1. Ti4ZnCu (space group P4/mmm): ML-DFT-r2SCAN stiffness matrix element C33 150 GPa
2. HfIr₂Mg₈ (space group Cm): ML-DFT-r2SCAN absorptance averaged over the solar spectrum in the opaque limit 36.6 %
3. MnNi2Zn2 (space group C2/m): ML-DFT-r2SCAN max. plasma freq. 6.30 eV
4. Ru₂Ti₂Sr₂₇S₁₂O₂₆ (space group R3̄m): ML-DFT-r2SCAN net spin moment 0.008 μ_B/atom